InSb0.5625P0.4375/Al0.75Ga0.25As0.0625Sb0.9375 heterojunction, coherently strained to (001)-oriented In0.875Al0.125As by ML-HSE06 with spin–orbit coupling (remark: this method failed a lab check) => valence band offset of InP0.4375Sb0.5625 with respect to Al0.75Ga0.25As0.0625Sb0.9375 0.13 eV
In0.75Ga0.25As/In0.4375Al0.125Ga0.4375As0.75Sb0.25 on GaAs(001) by ML-HSE06 with spin–orbit coupling (remark: this method failed a lab check) => valence band offset of In0.75Ga0.25As with respect to In0.4375Al0.125Ga0.4375As0.75Sb0.25 -0.22 eV
In0.625Ga0.375As/ZnSe on InP(001) by ML-HSE06 with spin–orbit coupling (remark: this method failed a lab check) => valence band offset of In0.625Ga0.375As with respect to ZnSe 0.74 eV
CdS0.1875Se0.8125/Ge on ZnSe0.4375Te0.5625(001) by ML-HSE06 with spin–orbit coupling (remark: this method failed a lab check) => valence band offset of CdS0.1875Se0.8125 with respect to Ge -1.42 eV